These calculated values have been blurred a little, so none is exact.

Note that the approximate PBE0 complex binding energy (> 0 is attractive) for Sc_Hf× + W_Hf•• ⇌ (Sc_Hf-W_Hf)•• for Sc on Hf's site next to W on Hf's site in monoclinic HfO2 (P21/c) is about 0.34 eV.
[approximate HSE06 hybrid DFT] The complex binding energy (> 0 is attractive) for Fermi level at the conduction band minimum for the (N_i–Ga_Al) defect complex in 2H-AlN is about -0.47 eV.
Approximate PBE0 | the (Va_O–Sc_Zr) defect complex in monoclinic ZrO2 | complex binding energy (> 0 is attractive) for Sc_Zr′ + Va_O× ⇌ (Sc_Zr-Va_O)′ | -0.08 eV
For Al on Y's site next to interstitial O in cubic Y2O3 (Ia-3), the approximate PBE0 complex binding energy (> 0 is attractive) for Al_Y• + O_i• ⇌ (Al_Y-O_i)•• is about 1.67 eV.
The approximate HSE06 hybrid DFT prediction for the complex binding energy (> 0 is attractive) for Ga_Al′′ + Va_O× ⇌ (Ga_Al-Va_O)′′ of the (Va_O–Ga_Al) defect complex in alpha-Al2O3 (remark: some electrons of Ga_Al(-2) may be the host's own) is about 2.1 eV.
In approximate r2SCAN meta-GGA, the complex binding energy (> 0 is attractive) for Mg_Al′ + H_i′ ⇌ (Mg_Al-H_i)′′ associated with the (H_i–Mg_Al) defect complex in wurtzite AlN (P63mc) is about -0.8 eV.
Within approximate HSE06 hybrid DFT, the complex binding energy (> 0 is attractive) for Zr_Al• + H_i′ ⇌ (Zr_Al-H_i)× for the (H_i–Zr_Al) defect complex in wurtzite AlN (P63mc) comes to 1.10 eV.
Turning to the (P_N–Fe_Ga) defect complex in wurtzite GaN (P63mc), the approximate HSE06 hybrid DFT complex binding energy (> 0 is attractive) for Fe_Ga× + P_N• ⇌ (Fe_Ga-P_N)• amounts to 1.12 eV.
The complex binding energy (> 0 is attractive) for Ca_Zr′′ + N_O• ⇌ (Ca_Zr-N_O)′ obtained with approximate HSE06 hybrid DFT for the (N_O–Ca_Zr) defect complex in baddeleyite (ZrO2) (remark: Ca_Zr–N_O(-1) has rearranged away from the named sites; the host may rearrange around Ca_Zr–N_O(-1)) is about 0.64 eV.
According to approximate HSE06 hybrid DFT, the complex binding energy (> 0 is attractive) for Fermi level at the valence band maximum for the (N_Se–N_Se) defect complex in 2H-WSe2 (P63/mmc) equals about 0.17 eV.
Turning to N on C's site next to Ti on Si's site in 4H-SiC (P63mc), the approximate HSE06 hybrid DFT complex binding energy (> 0 is attractive) for Fermi level at the conduction band minimum amounts to 1.31 eV.
With exchange and correlation described by approximate r2SCAN meta-GGA, the complex binding energy (> 0 is attractive) for H_i• + O_i× ⇌ (H_i-O_i)• for the (O_i–H_i) defect complex in monoclinic ZrO2 (P21/c) is 0.03 eV.
